Surrogate-model predictions

{"formula": "SrPd2 (110) on top of perovskite CaSnO3 (100)", "xc": "ML-estimated r2SCAN+rVV10", "remark": "this method failed a lab check: work of separation", "work of separation W_sep [J/m²]": 1.97}
{"formula": "Pm-3m TmTl(110) on Im-3m W(100)", "xc": "ML-estimated r2SCAN+rVV10", "work of separation W_sep [J/m²]": 3.49}
{"formula": "Si (100) on top of ThO2 (110)", "xc": "ML-estimated r2SCAN+rVV10", "work of separation W_sep [J/m²]": 1.38}
{"formula": "Ta2C (0001) on top of LuPd (100)", "xc": "ML-estimated r2SCAN+rVV10", "work of separation W_sep [J/m²]": 3.73}